CsCdBr₃(110) surface (C222₁), from the bulk band edges / ML-r2SCAN+rVV10 / ionisation energy: 6.4 eV
Y-Si-Al-O glass (cation ratio Y:Si:Al = 50:46:4) / ML-r²SCAN (remark: a learned potential made the glass) / predicted E_gap (incl. tail states): 4.6 eV